Surrogate-model predictions

With ML-estimated DFT-HSE06, we obtain for a Re–In defect pair (Re_Hf–In_Hf) in m-HfO2 (remark: shallow levels aren't counted) a (1-/2-) CTL above the VBM of 5.05 eV.
With ML-DFT-HSE06, we obtain for a Si–Pt defect pair (Si_C–Pt_C) in 4H-CSi (remark: shallow levels aren't counted) a (1+/0) CTL above the VBM of 1.58 eV.
Calculations on a Ca–C defect pair (Ca_Ga–C_Ga) in wurtzite GaN in P6_3mc with ML-predicted DFT-HSE06 (remark: shallow levels aren't counted) yield a (1+/0) CTL below the CBM of 2.37 eV.
Calculations on a vacancy–Fe defect pair (V_N–Fe_Si) in β-N4Si3 in P6_3/m with ML-predicted DFT-HSE06 (remark: shallow levels aren't counted) yield a (2+/1+) CTL above the VBM of 0.81 eV.
Calculations on a K–F defect pair (K_i–F_i) in bixbyite In2O3 in Ia-3 with estimated DFT-HSE06 yield a binding energy Eb (neutral defects, positive means attraction) of 2.3 eV.
With ML-DFT-HSE06, we obtain for a Na–C defect pair (Na_Zr–C_O) in monoclinic O2Zr in P2_1/c (remark: shallow levels aren't counted) a (5+/3+) CTL above the VBM of 1.11 eV.
Calculations on a vacancy–Na defect pair (V_O–Na_Si) in alpha-quartz O2Si with estimated DFT-HSE06 yield a binding energy Eb (EF at the VBM, positive means attraction) of 1.93 eV.
With surrogate DFT-HSE06, we obtain for a Sc–Mn defect pair (Sc_Al–Mn_Al) in wurtzite AlN in P6_3mc a binding energy Eb (neutral defects, positive means attraction) of 0.12 eV.